Estimated by a model fitted to DFT

According to ML-predicted HSE06, titanium replacing germanium next to lithium replacing germanium in rutile GeO2 in P4_2/mnm, tetragonal (remark: shallow levels aren't counted) has a transition level above valence band (0/-1) of 0.89 eV.
According to ML-estimated HSE06, zinc replacing carbon next to gallium replacing carbon in 4H-SiC has a binding energy (positive if they attract) (Ga_C(0) + Zn_C(+1) → Ga_C–Zn_C(+1)) of 1.14 eV.
According to ML-estimated HSE06, selenium replacing oxygen next to sodium replacing silicon in α-quartz SiO2 (remark: shallow levels aren't counted) has a transition level above valence band (-1/-3) of 5.21 eV.
At the surrogate HSE06 level, zinc replacing gallium next to sodium replacing gallium in zinc blende GaAs in F-43m, cubic shows a binding energy (positive if they attract) (between neutral defects) of 0.3 eV.
At the ML-HSE06 level, hafnium replacing silicon next to calcium replacing silicon in beta-Si3N4 in P6_3/m, hexagonal (remark: shallow levels aren't counted) shows a transition level above valence band (-1/-2) of 1.95 eV.
At the estimated r2SCAN level, vacancy-assisted diffusion of substitutional magnesium on zirconium sites in rock salt ZrN shows a migration barrier of 3.59 eV.
According to ML-estimated HSE06, a missing nitrogen atom next to titanium replacing boron in hexagonal BN has a binding energy (positive if they attract) (Ti_B(0) + v_N(-1) → Ti_B–v_N(-1)) of 4.17 eV.
At the estimated r2SCAN level, molybdenum diffusing interstitially in β-Ga2O3 (charge state +3) shows a migration barrier of 1.46 eV.
According to estimated HSE06, interstitial fluorine next to interstitial carbon in diamond-cubic Ge (remark: shallow levels aren't counted) has a transition level below conduction band (0/-1) of 0.28 eV.
According to surrogate HSE06, interstitial iron next to germanium replacing yttrium in C-type Y2O3 has a binding energy (positive if they attract) (between neutral defects) of 1.97 eV.
According to ML-estimated r2SCAN, selenium diffusing interstitially in wurtzite AlN (charge state +2) has a migration barrier of 1.59 eV.
According to ML-predicted HSE06, Mg on Ga's site next to Si on Ga's site in CuAu-I ordered InGaAs2 in P-4m2 (an ordered alloy) has a binding energy (positive if they attract) (between neutral defects) of 0.92 eV.
According to surrogate HSE06, interstitial lithium next to substitutional tin in cubic diamond (C) has a binding energy (positive if they attract) (Fermi level at the conduction band's bottom) of 2.39 eV.
According to surrogate HSE06, Br on O's site next to Na on Sc's site in cubic Sc2O3 in Ia-3 (remark: shallow levels aren't counted) has a transition level below conduction band (+3/+1) of 5.17 eV.
At the estimated HSE06 level, a missing zirconium atom next to beryllium replacing zirconium in monoclinic ZrO2 (remark: shallow levels aren't counted) shows a transition level above valence band (-4/-6) of 2.65 eV.
According to ML-HSE06, interstitial hydrogen next to substitutional selenium in diamond cubic Si in Fd-3m, cubic (remark: shallow levels aren't counted) has a transition level below conduction band (+1/0) of 0.1 eV.